Surrogate-model predictions

{"compound": "cubic ScSe(100)/orthorhombic YGe(001) junction", "method": "estimated r²SCAN+rVV10", "work of separation [J/m^2]": 1}
{"compound": "monoclinic NbAs2(20-1)/cubic Tl2PtCl6(100) junction", "method": "estimated r²SCAN+rVV10", "remark": "this method failed a lab check: work of separation", "work of separation [J/m^2]": 0.5}
{"compound": "B2 HoRh(110)/β-Mn-type Mo3Al2C(110) junction", "method": "estimated r²SCAN+rVV10", "work of separation [J/m^2]": 3.4}
{"compound": "hexagonal SrAg5(11-21)/hexagonal Ti2GaC(0001) junction", "method": "estimated r²SCAN+rVV10", "work of separation [J/m^2]": 2.8}
{"compound": "I4/mmm NbGa3(001) on I4/mmm TiGa3(112)", "method": "estimated r²SCAN+rVV10", "work of separation [J/m^2]": 2.9}
{"compound": "Pm-3m LaPb3(100) on Pnma TiB(001)", "method": "estimated r²SCAN+rVV10", "work of separation [J/m^2]": 2.3}
{"compound": "cubic LaZn(100)/cubic ZnFe2O4(100) junction", "method": "estimated r²SCAN+rVV10", "remark": "this method failed a lab check: work of separation", "work of separation [J/m^2]": 3.8}
{"compound": "orthorhombic ScSi(010)/monoclinic Zn2V2O7(111) junction", "method": "estimated r²SCAN+rVV10", "remark": "this method failed a lab check: work of separation", "work of separation [J/m^2]": 2}
{"compound": "cubic YPt3(111)/orthorhombic Ca2SiO4(010) junction", "method": "estimated r²SCAN+rVV10", "remark": "this method failed a lab check: work of separation", "work of separation [J/m^2]": 1.4}
{"compound": "ZrSi2-type HfGe2(010)/cubic InAs(100) junction", "method": "estimated r²SCAN+rVV10", "remark": "this method failed a lab check: work of separation", "work of separation [J/m^2]": 1.7}
{"compound": "orthorhombic FeB(001)/cubic LaZn(110) junction", "method": "estimated r²SCAN+rVV10", "work of separation [J/m^2]": 2.9}
{"compound": "cubic Ir(111)/bcc V(111) junction", "method": "estimated r²SCAN+rVV10", "work of separation [J/m^2]": 6.1}
{"compound": "CsCl-type TbZn(100)/cubic CsAu(110) junction", "method": "estimated r²SCAN+rVV10", "remark": "this method failed a lab check: work of separation", "work of separation [J/m^2]": 1.3}
{"compound": "orthorhombic Hf3AlN(001)/perovskite LaRhO3(001) junction", "method": "estimated r²SCAN+rVV10", "remark": "this method failed a lab check: work of separation", "work of separation [J/m^2]": 4.5}
{"compound": "TaN(10-10) [P-6m2]/α-Pt2Si(100) junction", "method": "estimated r²SCAN+rVV10", "work of separation [J/m^2]": 1.7}
{"compound": "cementite-type Cr3C(001)/cubic TaC(100) junction", "method": "estimated r²SCAN+rVV10", "work of separation [J/m^2]": 4.2}
{"compound": "hexagonal TaSi2(0001)/cubic ZrRu(111) junction", "method": "estimated r²SCAN+rVV10", "work of separation [J/m^2]": 4.8}
{"compound": "tetragonal CdSnAs2(101)/tetragonal MgF2(110) junction", "method": "estimated r²SCAN+rVV10", "work of separation [J/m^2]": 0.4}
{"compound": "tetragonal Ta2B(101)/tetragonal TiSb2(110) junction", "method": "estimated r²SCAN+rVV10", "work of separation [J/m^2]": 3.2}
{"compound": "cubic ScAl3(111)/fcc Pb(110) junction", "method": "estimated r²SCAN+rVV10", "work of separation [J/m^2]": 1.3}
{"compound": "C2/m CoGe(001) on P6/mmm AlB2(10-12)", "method": "estimated r²SCAN+rVV10", "work of separation [J/m^2]": 3.5}
{"compound": "NaCl-type NaH(100)/TiSi2-type RuAl2(001) junction", "method": "estimated r²SCAN+rVV10", "work of separation [J/m^2]": 1}
{"compound": "orthorhombic Pt3Ge2(100)/orthorhombic TiGe2(111) junction", "method": "estimated r²SCAN+rVV10", "work of separation [J/m^2]": 3}
{"compound": "TiN(001) on TeO2(101) (paratellurite structure)", "method": "estimated r²SCAN+rVV10", "remark": "this method failed a lab check: a work of adhesion's change between two substrates", "work of separation [J/m^2]": 0.8}
{"compound": "Cmcm CaPtO3(010) on R-3m RbSmO2(0001)", "method": "estimated r²SCAN+rVV10", "work of separation [J/m^2]": 1.5}
{"compound": "monoclinic Ta6S(001)/tetragonal W5Si3(101) junction", "method": "estimated r²SCAN+rVV10", "work of separation [J/m^2]": 5.1}
{"compound": "pyrite-type PtAs2(100)/stannite Cu2CdGeTe4(001) junction", "method": "estimated r²SCAN+rVV10", "work of separation [J/m^2]": 1}
{"compound": "interface between Hf(0001) and Sr-ended SrZrO3(010) (orthorhombic perovskite type)", "method": "estimated r²SCAN+rVV10", "remark": "this method failed a lab check: a work of adhesion's change between two substrates", "work of separation [J/m^2]": 1.3}
{"compound": "cubic Ge(111)/cubic K2PtCl6(100) junction", "method": "estimated r²SCAN+rVV10", "work of separation [J/m^2]": 0.3}
{"compound": "cubic ScAs(100)/orthorhombic Ca2SnO4(010) junction", "method": "estimated r²SCAN+rVV10", "remark": "this method failed a lab check: work of separation", "work of separation [J/m^2]": 1.4}
{"compound": "hexagonal Hf5Ge3(10-10)/B2 TbMg(110) junction", "method": "estimated r²SCAN+rVV10", "work of separation [J/m^2]": 2.7}
{"compound": "body-centered tetragonal In(001)/enargite-type Cu3PSe4(110) junction", "method": "estimated r²SCAN+rVV10", "remark": "this method failed a lab check: work of separation", "work of separation [J/m^2]": 0.5}